Estimates, from a fitted model

# ML-estimated bulk modulus [GPa]; ML-estimated volume per atom [Å³]; ML-estimated melting temperature [kelvin]; ML-estimated thermal conductivity κ [W/m·K]
GeAsRh, 151, 16.44, 1300, 7.4
MnBi11.8Cr0.2O20, 62, 15.95, 1200, 1.16
CsMnC3O3, 34.0, 16.96, 980, 2.38
BaCd2(AsO4)2, 65, 14.22, 1400, 1.98
Sm6TeO12, 158, 14.32, 2400, 2.19
Y3Sc4, 48.6, 28.3, 1600, 11.6
Zn6BP5, 77, 17.62, 1400, 3.93
KZnCl0.24F2.76, 72, 14.28, 1100, 3.56
Ge7Rh3, 150, 16.14, 1300, 3.84
CaS0.95O0.05, 64, 22.7, 2600, 11.5
Ge2Ru, 169, 15.29, 1500, 6.1
InMo2, 177, 17.21, 1800, 23.6
K2Ga2Ge2Ag2Se9, 27.6, 26.8, 940, 0.50
Er2Ge4CN6, 120, 13.62, 1600, 4.78
Sc0.81Pt0.3F3.19, 55, 14.30, 1200, 3.01
CsSbWS6, 18.2, 27.7, 920, 1.01
Y2Mo3, 121, 20.6, 1800, 19.3
Rh2Si, 226, 13.10, 1900, 13.2
europous sulfate, 76, 12.63, 1200, 4.22
RbNaPrTaO5, 79, 15.78, 1700, 1.35
CrPZr, 165, 14.87, 2100, 7.3
NiAs5HO14, 65, 11.88, 1100, 4.06
NbSbOF6, 23.9, 15.13, 630, 1.07
LaMgO3, 140, 12.16, 2200, 6.9